Ba<sub>2</sub>Cu<sub>2</sub>NiF<sub>12</sub> (#2) by ML-r²SCAN+U => modulus of rigidity 31.0 GPa
Nb12InTlSi4C6 (P-6), (11-20) surface by ML-r2SCAN meta-GGA => surface energy per unit area 2.02 J/m²
glassy Sn<sub>40</sub>Sb<sub>35</sub>Se<sub>25</sub> (at.%) by ML-r²SCAN+rVV10 (remark: a learned potential made the glass) => volumetric mass density 5.90 g/cm^3
LiHgOCl (#51), (001) face by ML-r²SCAN+rVV10 => ionisation energy 6.74 eV
Mn2Be8CoB4 (Fm-3m), Mn migration by the vacancy mechanism, path: the easiest by ML-r²SCAN on a learned potential's paths => barrier height for migration 2.97 eV
ZrTeSe<sub>4</sub> (#10) by ML-r²SCAN and r²SCAN+rVV10 => ε<sub>inf</sub> 14.8
6H-SiC(0001)–Ta<sub>2</sub>Se interface by ML-r²SCAN with HSE06 band edges (remark: this method failed a lab check) => Schottky barrier Φ<sub>n</sub> 0.50 eV
LaThCo<sub>4</sub> (#47) by ML-r2SCAN meta-GGA => predicted band gap 0.00 eV
Sn(110) on a Cr<sub>2</sub>O<sub>3</sub>(0001) substrate by ML-r²SCAN+rVV10 with HSE06 band edges (remark: this method failed a lab check) => Schottky barrier Φ<sub>n</sub> 1.93 eV
KMn3AlO8 (Cm), (11-4) surface by ML-r2SCAN meta-GGA => ionisation energy 5.35 eV
LaAuGe<sub>2</sub> (#164) by ML-r2SCAN meta-GGA => electrical resistivity at 300 K 48 μΩ cm
Hg<sub>4</sub>Te<sub>2</sub>SeS (#6) by ML-r²SCAN+rVV10 => predicted band gap 0.00 eV
PdSeS (Pca21), Br on S's site by ML-r²SCAN with HSE06 band edges (remark: further charges may be stable) => (1+/0) CTL above the VBM 0.58 eV
Mg<sub>2</sub>InSbN<sub>4</sub> (#121), temperature: 300 by ML-r2SCAN meta-GGA => isotope-pure κ<sub>ph</sub> at T = 300 K, averaged over directions (BTE, r2SCAN) 62 W m-1 K-1
Mo2ZnSi2 (P4/mbm), (211) surface by ML-r2SCAN meta-GGA => WF 4.58 eV
ordered Hf<sub>2.5</sub>Zr<sub>0.5</sub>N<sub>2</sub> (#12) by ML-HSE06 hybrid DFT => predicted band gap 0.00 eV